Estimates, from a fitted model

# ML-estimated band gap [eV]; ML-estimated temperature of fusion [K]; ML-estimated linear thermal expansion coefficient [10⁻⁶ K⁻¹]; ML-estimated formation enthalpy [eV/atom]
CsPbI1.38Br1.62 2.2 776 31.9 -1.3
CaLa2Zr3O10 5.1 2374 9.8 -3.8
CdGe2S2N2 (#12) 2.7 1272 6.7 -0.33
BaAl2FeMoO8 2.4 1687 5.1 -2.7
Cs2Hg0.8Cd0.2Se2 2.7 894 26.9 -1.0
BiOBr0.7I0.3 2.0 912 21.1 -1.1
Gd0.9Ho0.1Cu3S3 1.7 1422 13.4 -1.0
Cs2NaInCl5.9Br0.1 4.7 914 33.0 -2.0